However they are worded, all statements below give machine-learned estimates of the named method's results, not calculations or measurements. Some random noise has been added.

Estimated HSE06 | the 1NN complex of an interstitial Al atom with interstitial H in AlN (remark: all defects neutral) | pairwise binding energy | about 0.84 eV
We report the estimated HSE06 neutral-state binding energy for a single vanadium interstitial as a nearest neighbour of one Cl atom in place of a host O atom in Al2O3 (C2/m) as -0.6 eV.
Density functional theory with estimated HSE06 puts the pairwise binding energy for La at a site normally held by Ga in the first coordination shell of an extra W atom between lattice sites in GaAs (remark: all defects neutral) at 1.2 eV.
Density functional theory with estimated HSE06 puts the pair dissociation energy (energy needed to split the neutral pair into isolated neutral defects) for a pair of adjacent defects in Sc2O3 comprising Na substituting for Sc and the Be_Sc substitutional defect at -0.1 eV.
